Estimates, from a fitted model

Table. ML-estimated band gap [eV].
NaSn2As3: 0.8
KPrGeO4: 5.2
Na2Ca2Si3O9 (Amm2): 6.8
Lu0.3Dy0.7VO4 (I41/amd): 3.6
Sc3PO6: 5.0
Sm(AgTe)3: 0.64
MgIn3AgS6: 2.1
Tl0.8Ga0.8Ge0.2Te2: 0.8
ZnTl4Se7: 1.1
Cu2Zn0.72Cd0.28SnS4 (I-4): 1.4
SrMn0.9H3Fe0.1C3 (R-3): 1.6
MoS1.74Se0.26: 1.8
Zn0.3Cd0.7S: 2.7
Tl2Se3: 1.1
Rb2NaVCl6: 2.6
Bi0.96Sb0.04TeBr: 0.60